Estimates, from a fitted model

ML-estimated total thermal conductivity [W/(cm K)]:
Rb<sub>9</sub>TlS<sub>5</sub> is 0.0074
Au<sub>3</sub>GeP<sub>7</sub> is 0.039
Cs2Ti0.43Sn0.57I6 is 0.0029
Sr2HfF8 is 0.016
KLuAs2S3O14 is 0.019
Sc<sub>0.92</sub>Yb<sub>0.08</sub>BO<sub>3</sub> (R-3c, #167) is 0.15
Sr<sub>3</sub>P<sub>2</sub> is 0.018
GeVSb is 0.052
ZrBrPb is 0.018
Si<sub>3</sub>As<sub>2</sub> is 0.10
AlSnIrO<sub>6</sub> is 0.11
YbSeClO4 is 0.029
CaPdW<sub>2</sub>O<sub>9</sub> is 0.022
K<sub>3</sub>Ta<sub>2</sub>Se<sub>9</sub> is 0.008
Sc<sub>0.2</sub>Al<sub>0.8</sub>Br<sub>3</sub> (R-3, #148) is 0.0080
Ce<sub>2</sub>Co<sub>3.6</sub>Cu<sub>8.4</sub>As<sub>7</sub> is 0.028